Neural-network predictions for materials that may not exist (not simulated directly):

Calculations on orthorhombic CsAgNpSe3 [Cmcm] with ML-r2SCAN yield a shear modulus of 16.9 GPa. With ML-r2SCAN, we obtain for NaLaAuBi [P3m1] an estimated band gap of 0.47 eV. With ML-r²SCAN+rVV10, we obtain for C6F11Cl3O2 [P21] an electron effective mass of 8.7 electron masses. Calculations on a monoclinic Cd16Zn15InNTe31(1 0 0) slab [Cm] with ML-r2SCAN yield a surface energy of 0.30 J/m². With ML-PBEsol + spin-orbit coupling, we obtain for orthorhombic LaRhGe2 [Cmcm] a phonon-limited resistivity at 300 K of 34.9 μΩ cm. Calculations on orthorhombic CdInRhO4 [Imma] with ML-r2SCAN yield a hole mass of 2.39 m_e. Calculations on VCoSi on c-BN(001) with ML-r2SCAN yield an interface energy of 4.46 J/m². With ML-r²SCAN+rVV10 with HSE06 band edges, we obtain for the Vac_H defect in monoclinic C6H6AgLiN4 [P2_1/c] (remark: further charges may be stable) a transition level above valence band (+1/0) of 0.71 eV.